# Machine-learning estimates for possibly hypothetical materials

ML-DFT (r2SCAN) predicts that the YFeAl₄(101) surface in No. 63 has a work function of 4.02 eV.
ML-r2SCAN with hybrid band edges gives an InGaP₂ channel with an a-Ti₂Ta₂O₉ dielectric (remark: a learned potential made the glass; this method failed a lab check) an electron barrier of 0.89 eV.
ML-r2SCAN+rVV10 with HSE06 band edges gives Cu(001) deposited on MgSiN₂(100) an electron barrier of 3.26 eV.
ML-DFT (r2SCAN) predicts that a-Ga₀.₆₄Ti₀.₃₆O₀.₈₉₃N₀.₅₂₅ (remark: a learned potential made the glass) has an estimated gap with tail states of 2.33 eV.
ML-r2SCAN+rVV10 gives the GeSn₂Te₂(101̄2) surface in No. 164 a surface energy of 0.43 J/m².
ML-r2SCAN+rVV10 gives Bi₂CuAlS₅ in No. 62 an estimated band gap of 0.97 eV.
ML-r2SCAN+rVV10 with HSE06 band edges gives a Co interstitial defect (Coᵢ) in CdZn₄Te₄S in No. 44 (under the most favorable growth conditions for the defect) (remark: further charges may be stable) a formation energy with Fermi level in mid gap of 1.88 eV.
ML-DFT (r2SCAN) gives NaPdAlF6 in P-31c (remark: without LO-TO splitting) a highest zone-center phonon of 627 cm⁻¹.
ML-DFT (r2SCAN) gives TiHf₂Ru₃ in No. 7 a plasma frequency of 3.87 eV.
ML-r2SCAN+U and HSE06 gives KMoO(PO₄)Cl in No. 129 an electronic permittivity of 2.85.
ML-r2SCAN+U, with HSE06's ε∞ predicts that CdInMoO₄ in No. 74 has a static dielectric constant of 9.9.
ML-DFT (r2SCAN) predicts that Sr₂Ge₃I₄N₃O₁₈ in No. 2 has a hole mass of 12.7 m_e.
ML-DFT (r2SCAN) predicts that Au3Ni on amorphous HfO2 with 7 O/nm² between them (remark: a learned potential made the glass; this method failed a lab check) has an effective work function of 6.11 eV.
ML-DFT (r2SCAN) predicts that the Ti₃Co₂Zn₃(112̄0) surface in No. 189 has a surface energy of 1.90 J/m².
ML-r2SCAN with HSE06 band edges gives Ba at the Rb position (Ba_Rb) in dirubidium tungstate in No. 12 (under the most favorable growth conditions for the defect) (remark: further charges may be stable) a formation energy with Fermi level in mid gap of -0.91 eV.
ML-DFT (r2SCAN) gives the neutral S vacancy (V_S) in BaMgS₂ in No. 63 (S-rich chemical potentials) a formation energy of 4.51 eV.